- SnAsF₇ (Pa3̄, cubic): ML-r2SCAN mean phonon frequency 290 cm-1
- Sc₂Ni₂AlBi (I4̄2d, tetragonal): ML-r2SCAN mean phonon frequency 192 cm-1
- AgZnAsO₄ (I4₁/acd, tetragonal): ML-r2SCAN mean phonon frequency 336 cm-1
- La₄Ti₂SnO₁₂ (R3̄, rhombohedral): ML-r2SCAN mean phonon frequency 320 cm-1